## sodium iodide (100)/tantalum oxynitride (111), coincidence cell 3
ML-r2SCAN+rVV10 with HSE06 band edges results
E$_{v}$(NaI) - E$_{v}$(TaON): 0.78 eV

## strontium sulfide (100)/strontium carbonate (101)
ML-r2SCAN+rVV10 with HSE06 band edges results
E$_{v}$(SrS) - E$_{v}$(SrCO$_{3}$): 2.18 eV

## strontium peroxide (001)/triclinic HZO(101) [baddeleyite (-101)]
ML-r2SCAN+rVV10 with HSE06 band edges results
E$_{v}$(SrO$_{2}$) - E$_{v}$(HfZrO$_{4}$): 0.47 eV

## P21/m HfS3(001) on C2/m CuNbO3(110)
ML-r2SCAN+rVV10 with HSE06 band edges results
E$_{v}$(HfS$_{3}$) - E$_{v}$(CuNbO$_{3}$): -0.13 eV

## hexagonal silicon nitride (10$\bar{1}$0)/scandium(III) sulfide (001)
ML-r2SCAN+rVV10 with HSE06 band edges results
E$_{v}$(Si$_{3}$N$_{4}$) - E$_{v}$(Sc$_{2}$S$_{3}$): -0.45 eV

## Ba$_{3}$As$_{14}$(010)/barium orthovanadate (01$\bar{1}$2)
ML-r2SCAN+rVV10 with HSE06 band edges results
E$_{v}$(Ba$_{3}$As$_{14}$) - E$_{v}$(Ba$_{3}$V$_{2}$O$_{8}$): 2.73 eV

## ruthenium diselenide (100)/cesium fluoride (110)
ML-r2SCAN+rVV10 with HSE06 band edges results
E$_{v}$(RuSe$_{2}$) - E$_{v}$(CsF): 1.51 eV

## zirconium disulfide (0001)/tellurium(10$\bar{1}$0)
ML-r2SCAN+rVV10 with HSE06 band edges results
E$_{v}$(ZrS$_{2}$) - E$_{v}$(Te): -1.59 eV

## P4/nmm BaZrN2(001) on Pnma Sb2S3(100)
ML-r2SCAN+rVV10 with HSE06 band edges results
E$_{v}$(BaZrN$_{2}$) - E$_{v}$(Sb$_{2}$S$_{3}$): 1.25 eV

## copper gallium oxide (01$\bar{1}$2)/silicon(100), coincidence cell 3
ML-r2SCAN+rVV10 with HSE06 band edges results
E$_{v}$(CuGaO$_{2}$) - E$_{v}$(Si): -1.20 eV

## YCuS$_{2}$(100)/iron diselenide (101)
ML-r2SCAN+rVV10 with HSE06 band edges results
E$_{v}$(YCuS$_{2}$) - E$_{v}$(FeSe$_{2}$): -0.53 eV

## RbDyS$_{2}$(10$\bar{1}$4)/InGaSb$_{2}$(100) [zincblende (110)]
ML-r2SCAN+rVV10 with HSE06 band edges results
remark: 4f levels left out
E$_{v}$(RbDyS$_{2}$) - E$_{v}$(InGaSb$_{2}$): -1.83 eV